Calculated results with some random noise added

zinc-blende GaSb in F-43m, cubic, (V_{Ga} + Zn_{Ga}) complex by approximate HSE -> binding energy Eb (> 0 is attractive) for Zn_{Ga}¹⁻ + V_{Ga}¹⁻ -> (Zn_{Ga}–V_{Ga})²⁻ -0.38 eV
zinc-blende GaAs in F-43m, cubic, (Te_{As} + Ga_{As}) complex by approximate HSE -> binding energy Eb (> 0 is attractive) for Ga_{As}⁰ + Te_{As}¹⁺ -> (Ga_{As}–Te_{As})¹⁺ 0.3 eV
α-quartz SiO2 in P3221, trigonal, (P_{Si} + Mg_{Si}) complex by approximate HSE -> binding energy Eb (> 0 is attractive) for Mg_{Si}²⁻ + P_{Si}¹⁺ -> (Mg_{Si}–P_{Si})¹⁻ 2.54 eV
baddeleyite-type HfO2, (Sc_{Hf} + Sc_{Hf}) complex by approximate HSE (remark: the host may rearrange around Sc_Hf–Sc_Hf(+1); the host may rearrange around Sc_Hf(+1)) -> binding energy Eb (> 0 is attractive) for Sc_{Hf}⁰ + Sc_{Hf}¹⁺ -> (Sc_{Hf}–Sc_{Hf})¹⁺ 1.31 eV